# Predictions of a model fitted to DFT for materials that may not exist

[ML-r2SCAN+rVV10] amorphous Si0.41B0.24Al0.18La0.17O0.666N0.693 (remark: a learned potential made the glass): tensile modulus = 116 GPa
[ML-r²SCAN] amorphous ZrO2/crystalline W3Al interface, with 4.5 interfacial O atoms per nm² (remark: a learned potential made the glass; this method failed a lab check): effective work function (EWF) = 4.08 eV
[ML-r²SCAN] lanthanum in aluminum at 800 K: grain boundary segregation free energy = -1.79 eV
[ML-r2SCAN+rVV10 with HSE06 band edges] Fm-3m Cu(111) contact on Pnma BiCuS2(001) (remark: this method failed a lab check): Schottky barrier height for electrons = -0.02 eV
[ML-r²SCAN] Ag3F9FeH2K in No. 15: direction-averaged phonon thermal conductivity of the isotopically pure crystal at 300 K from the Boltzmann transport equation with r2SCAN = 0.79 W m-1 K-1
[ML-r²SCAN] amorphous 25.8Ga2O3-46.5SnO2-27.7ZrO2 (mol%) (remark: a learned potential made the glass): low-frequency dielectric constant = 14.9
[ML-r²SCAN] FeGaIrMg in No. 63 (remark: without LO-TO splitting): highest optical phonon frequency at Γ = 301 1/cm
[ML-HSE06] LaO3Pt in No. 12: estimated band gap = 2.29 eV
[ML-r²SCAN] C2CuMn4Zn in No. 187: shear modulus of elasticity = 88 GPa
[ML-r²SCAN] Al4MnSe8Zn in No. 5: estimated band gap = 2.61 eV
[ML-r2SCAN+rVV10 with HSE06 band edges] P-3m1 ZrS2(0001) on Fm-3m LiI(111): valence band offset ΔE_v (positive if lower in LiI) = -1.07 eV
[ML-r2SCAN+rVV10] Ge2LiMnSe4Zr in No. 2, interchange of one Ge atom and one Mn atom, charge: 0: antisite pair formation energy (nearby sites) = 0.94 eV
[ML-r²SCAN] Ag8C3Ca24O in No. 164: shear modulus of elasticity = 13.4 GPa
[ML-r2SCAN+rVV10] CuGeInSe4 in No. 12, calculated at 300 K: lattice contribution to thermal conductivity in the isotopically pure limit = 2.75 W m-1 K-1
[ML-r2SCAN with hybrid band edges] amorphous Ti0.7Al0.3O1.85 in contact with In2AsP (remark: a learned potential made the glass; this method failed a lab check): conduction band offset ΔE_c (positive if lower in In2AsP) = 1.84 eV
[ML-HSE06] amorphous La0.56Si0.44O1.428N0.195 (remark: a learned potential made the glass): estimated E_gap (incl. tail states) = 4.71 eV
[ML-GW (G0W0 from r2SCAN)] CrF2S2 in No. 14: estimated band gap = 2.90 eV
[ML-HSE06 on a learned potential's paths] FeZn2 in Fddd, Zn migration by the vacancy mechanism, path: the easiest: migration barrier E_m = 0.26 eV
[ML-r²SCAN] Cu6Ru3Sn in No. 12: shear modulus of elasticity = 64 GPa
[ML-r2SCAN with HSE06 band edges] ZrOs2 on α-Ga2O3(0001) (remark: this method failed a lab check): Schottky barrier height for electrons = 0.31 eV
[ML-r²SCAN] HfRu6Ta5 in No. 65: B_0 = 260 GPa
[ML-r²SCAN] amorphous Si88La6Y6 oxynitride with 31% N (remark: a learned potential made the glass): energy of formation = -2.34 eV atom⁻¹
[ML-r²SCAN] As2BaF8 in No. 12: effective mass of electrons = 1.66 m₀
[ML-r²SCAN] CoO7Si2Sr2(10-10) surface in No. 182: γ_surf = 1.06 J/m²
[ML-r²SCAN] LiSiSm in No. 189, neutral silicon vacancy (V_Si), μ_Si at the Si-rich limit: E_form = 2.49 eV
[ML-r²SCAN] C3Re2W2(11-24) surface in No. 194: E_ads of NH3 (r2SCAN) = -1.51 eV
[ML-r2SCAN with HSE06's shift] amorphous 77.4HfO2-7.5Ta2O5-15.1ZrO2 (mol%) (remark: a learned potential made the glass; this method failed a lab check): estimated Tauc bandgap E_g = 5.03 eV
[ML-r2SCAN, quasi-harmonic to first order] CuNiV4O12 in C2: α_V/3 at 300 K (r2SCAN) = 4.0 ×10⁻⁶ K⁻¹
[ML-HSE06] Cd2Cs14O9 in No. 147, cesium-on-cadmium antisite (Cs_Cd) (remark: further charges may be stable): trap level E_t − E_v (0/-) = 0.98 eV
[ML-r²SCAN] potassium in palladium at 600 K: grain boundary segregation free energy = -0.96 eV
[ML-r²SCAN] PdSe3Zn2 in No. 1: formation energy = -0.59 eV atom⁻¹
[ML-r²SCAN] B4Fe4HfRu10Ta in No. 8: estimated band gap = 0.00 eV